Estimated by a model fitted to DFT

Fm-3m ZrB12(111) on Fd-3m LaRu2(111)
functional: ML-r2SCAN+rVV10
work of separation: 4.53 J/m²